| crystal | symmetry | case | theory | remark | result |
|---|---|---|---|---|---|
| Pt$_{31}$Si$_{12}$ | P321 | Pt–Si antisite pair, charge: 0 | ML-r2SCAN meta-GGA | - | antisite pair formation energy (nearby sites) 1.79 eV |
| rhombohedral NaAg2AsCl6 | R3 | - | ML-r²SCAN+rVV10 | - | hole effective mass 3.3 m₀ |
| Ir(111) on La2SiO5(100) (X1 oxyorthosilicate structure) | - | - | ML-r²SCAN+rVV10 with HSE06 band edges | - | Schottky barrier Φ$_{n}$ 3.47 eV |
| NaSnSbRh$_{2}$S$_{5}$ | P-1 | - | ML-r2SCAN meta-GGA | - | bulk modulus K 69 GPa |
| Ca5GdF12 | R32 | (11-23) surface | ML-r2SCAN meta-GGA | - | surface energy 0.50 J m-2 |
| largely disordered HfBe/a-ZrO$_{2}$ | - | - | ML-r2SCAN meta-GGA | a learned potential made the glass | unrelaxed interfacial separation energy per unit area 4.60 J m-2 |
| Sn$_{2}$CoY(170) | Cmcm | - | ML-r2SCAN meta-GGA | - | electron work function 3.73 eV |
| Re$_{2}$Co$_{3}$Al$_{2}$Ti$_{2}$O$_{14}$ | P-1 | - | ML-HSE06 hybrid DFT | - | high-frequency dielectric constant 5.57 |
| NpSc$_{3}$Na$_{4}$S$_{8}$(10-11) | R-3m | from the bulk band edges | ML-HSE06 hybrid DFT | - | ionization potential (IP) 4.22 eV |
| calcium magnesium nitride | P-3m1 | Ca diffusion via vacancies, ion charge: 3, path: the easiest | ML-r²SCAN on a learned potential's paths | - | migration barrier 1.58 eV |
| La$_{2}$Al$_{4}$SiSn$_{4}$ | I4/mmm | - | ML-r2SCAN meta-GGA | - | shear modulus μ 22.2 GPa |
| IMo$_{5}$O$_{16}$ | P2 | - | ML-r²SCAN+U and HSE06 | - | ε(0) 20.5 |
| hafnium ditelluride/tin monoxide monolayer contact | - | - | ML-r²SCAN+rVV10 with HSE06 band edges | this method failed a lab check | Schottky barrier Φ$_{n}$ 2.63 eV |
| InN2 | Pa-3 | - | ML-HSE06 hybrid DFT | - | high-frequency dielectric constant 6.55 |
| samarium oxymolybdate | P2/c | T/K = 300 | ML-r2SCAN meta-GGA | - | lattice thermal conductivity without isotope scattering 3.5 W m-1 K-1 |
| Tl(0001) on HfO2(001) (baddeleyite structure) | - | - | ML-r²SCAN+rVV10 with HSE06 band edges | - | Schottky barrier Φ$_{n}$ 1.36 eV |
| IrTa$_{8}$ | I4/mmm | - | ML-r2SCAN meta-GGA | - | predicted bandgap energy 0.00 eV |
| crystalline AlIr/a-HfSiO$_{4}$, interfacial oxygen 4.5 nm⁻² | - | - | ML-r2SCAN meta-GGA | a learned potential made the glass | unrelaxed interfacial separation energy per unit area 2.38 J m-2 |
| CrTl$_{2}$O$_{5}$ | P-1 | - | ML-HSE06 hybrid DFT | - | predicted bandgap energy 2.33 eV |
| nickel disilicide (111)/tungsten disulfide monolayer contact | - | - | ML-r²SCAN+rVV10 with HSE06 band edges | this method failed a lab check | Schottky barrier Φ$_{n}$ 0.75 eV |
| ruthenium aluminide (110) on an aluminum nitride (10−10) (wurtzite type) substrate | - | - | ML-r²SCAN+rVV10 | this method failed a lab check | W$_{sep}$ 2.61 J m-2 |
| Pt$_{3}$PdLi$_{6}$Na$_{2}$O$_{8}$(110) | P-1 | from the bulk band edges | ML-r2SCAN meta-GGA | - | ionization potential (IP) 3.40 eV |
| aluminium monoselenide | P-6m2 | substitutional N impurity at the Se site (NSe), growth conditions most conducive to defect formation | ML-r²SCAN+rVV10 with HSE06 band edges | further charges may be stable | defect formation enthalpy with the Fermi energy at midgap 1.58 eV |
| CdK$_{2}$O$_{2}$(100) | Pbcn | from the bulk band edges | ML-HSE06 hybrid DFT | - | ionization potential (IP) 3.78 eV |